Rough figures, taken from calculations and perturbed at random

The arsenic–nitrogen complex (As_Si–N_i) in 4H-SiC was studied in approximate hybrid DFT (HSE06) (remark: N_i can rearrange into a lower defect), where its pair binding energy (positive if bound) for Fermi energy at the valence band edge equals -0.57 eV.

Within approximate hybrid DFT (HSE06), the tungsten–zirconium complex (W_Hf–Zr_Hf) in monoclinic HfO2 is found to have a pair binding energy (positive if bound) for W_Hf^{••} + Zr_Hf^{×} → (W_Hf-Zr_Hf)^{••} of -0.34 eV.

Within approximate hybrid DFT (HSE06), the carbon–calcium complex (C_Al–Ca_Al) in alpha-Al2O3 is found to have a pair binding energy (positive if bound) for C_Al^{×} + Ca_Al′ → (C_Al-Ca_Al)′ of 0.98 eV.

Within approximate hybrid DFT (HSE06), the zirconium–oxygen complex (Zr_In–O_i) in bixbyite In2O3 [Ia-3] is found to have a pair binding energy (positive if bound) for Zr_In^{•} + O_i^{×} → (Zr_In-O_i)^{•} of 0.4 eV.

Within approximate hybrid DFT (HSE06), a vacancy of O next to a vacancy of O in InGaZnO4 [P2/m] (an ordered alloy) is found to have a pair binding energy (positive if bound) for neutral defects of 1.08 eV.

Within approximate hybrid DFT (HSE06), P on Si's site next to interstitial O in α-quartz SiO2 [P3221] is found to have a pair binding energy (positive if bound) for P_Si^{•} + O_i′ → (P_Si-O_i)^{×} of 1.34 eV.

The silicon–silicon complex (Si_Zn–Si_Zn) in zincite (ZnO) was studied in approximate hybrid DFT (HSE06) (remark: Si_Zn–Si_Zn(+4) may not be converged), where its pair binding energy (positive if bound) for Si_Zn^{••} + Si_Zn^{••} → (Si_Zn-Si_Zn)^{••••} equals -2.36 eV.

The yttrium–vacancy complex (Y_Zr–Vac_O) in ZrSiO4 [I41/amd] was studied in approximate hybrid DFT (HSE06), where its pair binding energy (positive if bound) for neutral defects equals 3.07 eV.

Within approximate hybrid DFT (HSE06), the gallium–magnesium complex (Ga_Hf–Mg_Hf) in ordered Hf0.5Zr0.5O2 [Pc] (an ordered alloy) (remark: the host may rearrange around Ga_Hf–Mg_Hf(0); the host may rearrange around Mg_Hf(0)) is found to have a pair binding energy (positive if bound) for neutral defects of 1.02 eV.

Al on Ga's site next to a vacancy of O in beta-Ga2O3 [C2/m] was studied in approximate hybrid DFT (HSE06) (remark: Al_Ga–v_O(+2) has rearranged away from the named sites), where its pair binding energy (positive if bound) for Fermi level at the host's own trapped hole's level equals -0.05 eV.

Mg on Si's site next to O on N's site in β-Si3N4 [P63/m] was studied in approximate hybrid DFT (HSE06) (remark: the host may rearrange around Mg_Si–O_N(-3); the host may rearrange around O_N(-1)), where its pair binding energy (positive if bound) for Mg_Si′′ + O_N′ → (Mg_Si-O_N)′′′ equals -0.48 eV.

The arsenic–vacancy complex (As_Si–Vac_Si) in zincblende Si0.5Ge0.5 (an ordered alloy) was studied in approximate hybrid DFT (HSE06) (remark: As_Si–v_Si(-3) can rearrange into a lower defect), where its pair binding energy (positive if bound) for Fermi energy at the conduction band edge equals 1.23 eV.